Estimates, from a fitted model

Columns: ML-estimated electron affinity [eV]; ML-estimated melting temperature T_m [kelvin]; ML-estimated incompressibility [GPa]; ML-estimated atomic volume Ω [Å³]
CrP2H5CBr3 = 4.1 552 12.5 17.6
GeI3CN2F5 = 3.8 388 10.2 24
SnFe5CSe2Br3 = 4.3 895 29.3 21
ZnIn4Sb4S = 4.0 960 49.8 31
SiH6PSnCl3 = 2.7 326 9.9 17.7
HgO0.9S0.1 = 4.2 871 48.4 17.4
C3Si7 = 4.2 1821 155 13.2
Mg2Ca2Na2Si2N6 (C2/m) = 0.33 1603 106 12.7
NCl3 = 4.0 192 6.8 25
CaInSrGeN = 2.4 1319 59 23
TcGdBr7 = 4.7 693 14.8 32
K2MgTe4Si = 3.3 1055 19.1 33
Ag1.8Pt0.01S0.99 = 4.4 1056 64 18.9
CF5H6NSn2 = 2.4 420 16.8 11.5
PbO1.94S0.06 = 6.4 1219 120 14.3
Na2BaSeS4 = 2.7 849 27.1 25
Er1.8Ce0.2S3 (P21/m) = 4.5 1931 80 23
CH6NMnCl3 = 2.5 528 18.6 13.0
IrBr4 = 5.3 506 14.6 28
Ga2O2.7N0.3 = 4.3 1870 186 10.8
SnH10C6Br3N4 = 3.3 507 10.5 13.9
Pr2Tl2GeTe3Se3 = 3.8 1125 31.5 31
Zn1.82Sn0.18N2 = 3.9 1459 151 11.7
Ag3NaK2As6C6 = 3.1 741 20.5 25